A fitted model's guesses (not first-principles results)

Q: What does ML-r2SCAN+rVV10 give for SrN2Br2 (C2/m)?
A: The hole mass is 5.1 m_e.

Task: estimate the ML-r2SCAN+U result for Cs3RbCo4F16 (Cmcm).
Answer: hole mass 27.4 m_e

Q: What does ML-r2SCAN+rVV10 give for C4HI2NO2 (P2_1/c)?
A: The hole mass is 2.76 m_e.

Task: estimate the ML-r²SCAN result for Sr2Zn(BO3)2 (C2/m).
Answer: hole mass 1.70 m_e